ML-r²SCAN+rVV10 gives monoclinic Ga₆CeSr₃P₆ [Cm, no. 8] a least unscreened plasma energy over polarisations of 0.6 eV.